Calculated results with some random noise added

* ordered Hf0.5Zr0.5O2 (Pc), nearest-neighbor Ti_Hf–C_O pair, alloy in an ordered configuration: approximate HSE06 (remark: the host may rearrange around C_O–Ti_Hf(+4)) trap level Et − Ev (+4/+2) 3.14 eV
* monoclinic zirconia (P2_1/c), nearest-neighbor Ge_Zr–Al_Zr pair: approximate HSE06 (remark: the host may rearrange around Al_Zr–Ge_Zr(+1); the host may rearrange around Al_Zr–Ge_Zr(+2)) trap level Et − Ev (+2/+1) -0.01 eV